amorphous W68Ta32 oxide | ML-r2SCAN+rVV10 (remark: a learned potential made the glass) | modulus of elasticity: 47.6 GPa
a-Sn$_{15}$Ga$_{11}$In$_{8.4}$Si$_{2.2}$O$_{63.4}$ | ML-r2SCAN+rVV10 (remark: a learned potential made the glass) | modulus of elasticity: 118 GPa
amorphous Ag17Ge15Te49S19 | ML-r2SCAN+rVV10 (remark: a learned potential made the glass) | modulus of elasticity: 28.0 GPa
a-W$_{19.6}$Si$_{7.2}$O$_{73.2}$ | ML-r2SCAN+rVV10 (remark: a learned potential made the glass) | modulus of elasticity: 40.2 GPa
amorphous Si56Fe44 | ML-r2SCAN meta-GGA (remark: a learned potential made the glass; the modulus is about 15% above a fully relaxed glass's) | modulus of elasticity: 173 GPa
a-(HfO<sub>2</sub>)<sub>0.73</sub>(BaO)<sub>0.17</sub>(ZrO<sub>2</sub>)<sub>0.06</sub>(SiO<sub>2</sub>)<sub>0.04</sub> | ML-r2SCAN+rVV10 (remark: a learned potential made the glass) | modulus of elasticity: 110 GPa
amorphous Hf90Sc10 oxide | ML-r2SCAN+rVV10 (remark: a learned potential made the glass) | modulus of elasticity: 150 GPa
a-(Al$_{0.52}$In$_{0.48}$)$_2$O$_3$ | ML-r2SCAN+rVV10 (remark: a learned potential made the glass) | modulus of elasticity: 125 GPa
a-Ge$_{20.9}$Sn$_{7.5}$Ga$_{5.8}$O$_{65.7}$ | ML-r2SCAN+rVV10 (remark: a learned potential made the glass) | modulus of elasticity: 71 GPa
amorphous Sb5Te75Se20 | ML-r2SCAN+rVV10 (remark: a learned potential made the glass) | modulus of elasticity: 18.5 GPa
amorphous Al66Si28Ni6 oxide | ML-r2SCAN+rVV10 (remark: a learned potential made the glass) | modulus of elasticity: 122 GPa
amorphous La36Zr27Ca25Si12 oxide | ML-r2SCAN+rVV10 (remark: a learned potential made the glass) | modulus of elasticity: 88 GPa